ML estimates (not first-principles results).

an ML model of a dielectric-dependent hybrid with spin–orbit coupling predicts that the Pb0.5Sr0.5TiO3/KNbO3 heterojunction, strained to NdScO3 (001) (remark: this method failed a lab check) has a valence band offset (Sr0.5Pb0.5TiO3 relative to KNbO3) of 0.77 eV.
ML-r2SCAN meta-GGA gives BaMg(OH)2Br2 [Cm] an average electron effective mass of 0.37 mₑ.
ML-r2SCAN+rVV10 on a learned potential's paths gives v_{Br} migration in Ba4OBr6 [P63mc] (ion charge: -1, path: the easiest) an activation barrier for hopping of 0.39 eV.
ML-r2SCAN meta-GGA predicts that a neutral missing Si atom (VSi) in SeRuSi [Ima2] (μ_Si at the Si-rich limit) has a formation energy of 2.61 eV.
ML-r2SCAN meta-GGA predicts that CaCr2Si2Ru2C(1 0 0) surface [I4mm] has a workfunction of 3.98 eV.
ML-r2SCAN meta-GGA gives rhodium in palladium at 400 K a ΔG_seg at grain boundaries of -0.11 eV.
ML-HSE06 hybrid DFT gives an I substitutional on Se (ISe) in PtGeSe [Pca21] (remark: further charges may be stable) a transition level ε(+/0) measured from the VBM of 0.84 eV.
ML-r2SCAN+U gives SrGdCoFeO6 [Cm] a hole effective mass mh* of 0.80 mₑ.
ML-r2SCAN meta-GGA gives amorphous Zn32.6Si11.2La2.8O42.2N11.2 (remark: a learned potential made the glass) a static dielectric constant ε0 of 12.2.
ML-r2SCAN meta-GGA gives a single selenium impurity atom in body-centered cubic Mo a solution energy relative to the elemental solute of 1.50 eV.
an ML model of the study of adsorption in HSE06+D4 (starting from r2SCAN+rVV10's structures) predicts that RhAsO3(0 1 0) surface [P21/c] has an adsorption energy ΔE_S calculated with HSE06+D4 of 0.21 eV.
ML-r2SCAN with hybrid band edges gives amorphous Sn0.6Pb0.4Se2 on monolayer MoS2 (remark: a learned potential made the glass; this method failed a lab check) an electron injection barrier of 0.61 eV.
ML-r2SCAN meta-GGA predicts that a single barium impurity atom in fcc Pd has a solution energy relative to the elemental solute of 0.56 eV.
ML-r2SCAN+rVV10 with HSE06 band edges gives a hexagonal BN(0001)/Na3OCl(100) stack a valence band offset (BN relative to Na3OCl) of -1.29 eV.
ML-r2SCAN meta-GGA gives Ni2Rh [I4/mmm] a bulk modulus of 224 GPa.
ML-HSE06 hybrid DFT gives Rb2CuCdF6 [P4/mmm] an estimated Eg of 3.12 eV.